# Estimates from a network trained on simulations for known or invented materials (not simulated directly)

Task: estimate the ML-r2SCAN meta-GGA result for Au18Ca5Sn17 (I4/mcm).
Answer: elastic shear modulus 18.1 GPa